These calculated values have been blurred a little, so none is exact.

In approximate r²SCAN+rVV10 with HSE06 band edges, the valence band offset ΔE_v (positive if lower in HfO2) associated with rock-salt LuN(100) on tetragonal HfO2(001) is 3.3 eV.
The approximate r2SCAN value of the highest solute-jump saddle-point energy E_sp for diffusion of the Ga_{Ni}-v_{Ni} complex in Ni (#225, fcc) is about 0.67 eV.
For a system consisting of the Sb dopant occupying Si site 2 in plane 1 of an amorphous Ti0.62Si0.38 contact to Si (3 Ti and 4 Si nearest neighbors, sample 2), the approximate r²SCAN (VASP, relaxed) segregation energy relative to the bulk is about -0.9 eV.
For a C atom occupying an O lattice site complexed with a Ca atom occupying a Zr lattice site in monoclinic ZrO2 (#14), the (-2/-4) level relative to the valence band maximum at the approximate HSE06 level of theory is 3.60 eV.
Checked the approximate HSE06 association energy (energy released on pairing) for neutral defects for F on O's site next to Si on Zr's site in monoclinic ZrO2 (P21/c) and got about 0.3 eV.
The approximate r2SCAN result for the segregation energy at the most favorable site of the Ir(Al) alloy at 550 K is -0.65 eV.
The approximate HSE06 + SOC prediction for the valence band offset ΔE_v (positive if lower in Hg0.625Mg0.375S0.75Te0.25) of MgSe/Hg0.625Mg0.375S0.75Te0.25 on InP(110) is -1.04 eV.
The approximate HSE06 value of the association energy (energy released on pairing) for n-type limit, E_F = E_c for a P atom occupying a Si lattice site complexed with an interstitial H atom in beta-Si3N4 (#176) (remark: some electrons of P_Si–H_i(-4) may be the host's own; P_Si–H_i(-4) may not be converged; some electrons of P_Si(-3) may be the host's own) is about 0.2 eV.
For the conduction band offset ΔE_c (positive if lower in SnSe) for monolayer WSi2N4 stacked on monolayer SnSe, the approximate r²SCAN+rVV10 with HSE06 band edges value is about -0.14 eV.
